# Values estimated by a neural network for possibly hypothetical materials (not simulated directly)

ML-r2SCAN+rVV10 predicts that monolayer ZrS2 on Ir(110) has an unrelaxed work of separation W_sep of 2.36 J m-2.

ML-r2SCAN+rVV10 gives single-layer HfSe2 in contact with Ru (11-20) an unrelaxed work of separation W_sep of 2.11 J m-2.

ML-r2SCAN+rVV10 predicts that monolayer MoTe2 on Td-WTe2 has an unrelaxed work of separation W_sep of 0.29 J m-2.

ML-r2SCAN+rVV10 predicts that single-layer SnS2 in contact with Ti2CCl2 has an unrelaxed work of separation W_sep of 0.23 J m-2.

ML-r2SCAN+rVV10 gives single-layer phosphorene in contact with Co (10-10) an unrelaxed work of separation W_sep of 3.82 J m-2.

ML-r2SCAN+rVV10 predicts that monolayer MoSe2 on W(100) has an unrelaxed work of separation W_sep of 2.07 J m-2.

ML-r2SCAN+rVV10 predicts that single-layer HfSe2 in contact with WSi2 (110) has an unrelaxed work of separation W_sep of 0.77 J m-2.

ML-r2SCAN+rVV10 gives single-layer InSe in contact with VSe2 an unrelaxed work of separation W_sep of 0.25 J m-2.

ML-r2SCAN+rVV10 predicts that monolayer WSi2N4 on Td-WTe2 has an unrelaxed work of separation W_sep of 0.27 J m-2.

ML-r2SCAN+rVV10 predicts that single-layer PtSe2 in contact with Sn (101) has an unrelaxed work of separation W_sep of 0.48 J m-2.

ML-r2SCAN+rVV10 gives monolayer MoS2 on Tl(10-10) an unrelaxed work of separation W_sep of 0.45 J m-2.

ML-r2SCAN+rVV10 gives single-layer GaTe in contact with HfSiS an unrelaxed work of separation W_sep of 0.29 J m-2.

ML-r2SCAN+rVV10 predicts that monolayer SnS on HfN(100) has an unrelaxed work of separation W_sep of 1.93 J m-2.

ML-r2SCAN+rVV10 gives monolayer antimonene on CoSi2(110) an unrelaxed work of separation W_sep of 1.36 J m-2.

ML-r2SCAN+rVV10 gives single-layer ZrS3 in contact with Sc (0001) an unrelaxed work of separation W_sep of 6.32 J m-2.

ML-r2SCAN+rVV10 gives single-layer ZrNCl in contact with IrTe2 an unrelaxed work of separation W_sep of 0.22 J m-2.

ML-r2SCAN+rVV10 gives monolayer PbI2 on Os(0001) an unrelaxed work of separation W_sep of 0.61 J m-2.

ML-r2SCAN+rVV10 predicts that single-layer GaTe in contact with RhTe2 has an unrelaxed work of separation W_sep of 0.28 J m-2.

ML-r2SCAN+rVV10 predicts that monolayer ZrSe2 on ZrC(100) has an unrelaxed work of separation W_sep of 0.80 J m-2.

ML-r2SCAN+rVV10 predicts that single-layer α-In2Se3 (tetrahedral In down) in contact with VTe2 has an unrelaxed work of separation W_sep of 0.24 J m-2.

ML-r2SCAN+rVV10 gives single-layer ZrSe2 in contact with Pt3Sn (111) an unrelaxed work of separation W_sep of 0.99 J m-2.

ML-r2SCAN+rVV10 predicts that monolayer ZrS3 on MoSi2(110) has an unrelaxed work of separation W_sep of 1.48 J m-2.

ML-r2SCAN+rVV10 predicts that single-layer PdS2 in contact with Re (10-10) has an unrelaxed work of separation W_sep of 5.27 J m-2.

ML-r2SCAN+rVV10 predicts that monolayer TiS3 on Td-MoTe2 has an unrelaxed work of separation W_sep of 0.32 J m-2.